Surrogate-model predictions

Q: What does ML-r2SCAN+rVV10 give for Ni(001) in contact with Pt-terminated PtCoO₂(0001) (remark: this method has passed no lab check, and failed one on pairs that react)?
A: The W_sep is 5.8 J/m2.

Task: estimate the ML-r2SCAN+rVV10 result for Pnma Co2Si(001) on P-6m2 WC(10-10).
Answer: W_sep 3.9 J/m2

Task: estimate the ML-r2SCAN+rVV10 result for I4/mmm Pt2Si(101) on Pna21 BeSiN2(010) (remark: this method failed a lab check: work of separation).
Answer: W_sep 1.8 J/m2

Task: estimate the ML-r2SCAN+rVV10 result for cubic YB₆(111) covered by α2-Ti₃Al(0001).
Answer: W_sep 4.1 J/m2

Task: estimate the ML-r2SCAN+rVV10 result for Ir(001) on PdSi(011) (MnP structure) (remark: this method has passed no lab check, and failed one on pairs that react).
Answer: W_sep 4.4 J/m2

Q: What does ML-r2SCAN+rVV10 give for orthorhombic CsCuO(010) covered by tetragonal HfSiS(001) (remark: this method failed a lab check: work of separation)?
A: The W_sep is 0.3 J/m2.

Task: estimate the ML-r2SCAN+rVV10 result for hexagonal Hf₃Al₃C₅(0001) covered by hexagonal NbN(101̄0).
Answer: W_sep 3.5 J/m2

Task: estimate the ML-r2SCAN+rVV10 result for anti-ThCr2Si2-type Gd₂BiO₂(101) covered by tetragonal TiGa₃(001).
Answer: W_sep 1.7 J/m2

Q: What does ML-r2SCAN+rVV10 give for rhombohedral Bi₂Se₃(0001) covered by hexagonal Y₅Ge₃(0001) (remark: this method failed a lab check: work of separation)?
A: The W_sep is 2.5 J/m2.

Task: estimate the ML-r2SCAN+rVV10 result for rhombohedral MoB₂(101̄1) covered by hexagonal Ti(101̄0).
Answer: W_sep 6.1 J/m2

Q: What does ML-r2SCAN+rVV10 give for C49 ZrSi₂(010) covered by cubic MgPd(110)?
A: The W_sep is 2.7 J/m2.

Task: estimate the ML-r2SCAN+rVV10 result for rhombohedral Fe₂O₃(011̄2) covered by tetragonal InBi(102) (remark: this method failed a lab check: work of separation).
Answer: W_sep 0.7 J/m2